amorphous Nb2O5–Ta2O5–ZrO2 (50 mol% Nb2O5, 16.7 mol% Ta2O5, 33.3 mol% ZrO2) | ML-r2SCAN+rVV10 (remark: a learned potential made the glass) | elastic modulus: 81 GPa
LuMn3Fe (Fmm2) | ML-r2SCAN, quasi-harmonic to first order | r²SCAN orientation-averaged coefficient of linear thermal expansion at 300 K: 13.4 10⁻⁶/K
crystalline Zr3V on an a-SiO2 substrate | ML-DFT-r2SCAN (remark: a learned potential made the glass) | unrelaxed work of adhesion: 3.33 J m⁻²
amorphous Fe57Ge43 oxide | ML-r2SCAN+rVV10 (remark: a learned potential made the glass) | formation energy: -1.91 eV per atom
WZr on amorphous Al2O3 with 2 O/nm² between them | ML-DFT-r2SCAN (remark: a learned potential made the glass; this method failed a lab check) | effective workfunction Φ_eff: 3.75 eV
amorphous Cu37La36Zr27 oxide | ML-r2SCAN+rVV10 (remark: a learned potential made the glass) | elastic modulus: 92 GPa
Mn5Cd15Te8Se12 (Cm), neutral selenium vacancy (V_Se), Se-rich regime | ML-r2SCAN+rVV10 | E_form: 3.01 eV
NbIr3/InAlP2(001) metal-semiconductor junction | ML-r2SCAN with HSE06 band edges (remark: this method failed a lab check) | Schottky barrier height for electrons: 1.02 eV
β-Al0.5In0.5GaO3/β-Al1.5In0.25Ga0.25O3 heterojunction on β-Al0.5Ga1.5O3(−201) | an ML model of a dielectric-dependent hybrid+SOC (remark: this method failed a lab check) | conduction band lineup (β-Al1.5In0.25Ga0.25O3 measured from β-Al0.5In0.5GaO3): 0.94 eV
Sr2La3Ti8Tl3O24 (P1) | ML-DFT-HSE06 | predicted energy gap: 2.70 eV
Rb4Mg3BeP8 (R-3m) | ML-DFT-r2SCAN (remark: without LO-TO splitting) | maximum zone-center phonon frequency (no LO-TO splitting): 559 cm^-1
LuZn on an a-HfO2 substrate | ML-DFT-r2SCAN (remark: a learned potential made the glass) | unrelaxed work of adhesion: 3.46 J m⁻²
Al with Te in solid solution (400 K) | ML-DFT-r2SCAN | grain-boundary segregation free energy ΔG_seg: -1.10 eV
La2Ta2BeO9 (P2/c) | ML-DFT-r2SCAN | mh*: 3.8 mₑ
Fm-3m Mg2Ge(111) on R-3c Ga2O3(10-11) | ML-r2SCAN+rVV10 with HSE06 band edges | valence band lineup (Mg2Ge measured from Ga2O3): 4.26 eV
amorphous Ni37Co22Ta5B36 (at.%) | ML-DFT-r2SCAN (remark: a learned potential made the glass) | formation energy: -0.14 eV per atom
ZrGe/InGaP2(001) metal-semiconductor junction | ML-r2SCAN with HSE06 band edges (remark: this method failed a lab check) | Schottky barrier height for electrons: 0.76 eV
TiSiS3 (P-31m), (0001) slab, from the bulk band edges | ML-DFT-HSE06 | ionisation energy: 6.01 eV
Sc2Fe2Co3Ir2W (I4/m) | ML-DFT-r2SCAN | formation energy: -0.30 eV per atom
Fm-3m BaF2(111) on C2/c ZrMo2O8(001) | ML-r2SCAN+rVV10 with HSE06 band edges | valence band lineup (BaF2 measured from ZrMo2O8): -1.39 eV
MgAtF (P-1) | ML-r2SCAN+rVV10 | mh*: 0.89 mₑ
Mg3B2N4 (Pnna), B migration by the vacancy mechanism, charge: 3, path: the easiest | ML-r2SCAN on a learned potential's paths | migration energy ΔEm: 1.48 eV
R-3m Sb(01-15) on Fm-3m Ni(111) | ML-r2SCAN+rVV10 (remark: this method failed a lab check) | work per unit area to separate the interface into two free surfaces: 1.96 J m⁻²
Ca2LaYMg2Ta2O12 (P1) | ML-DFT-r2SCAN | static dielectric constant: 25.5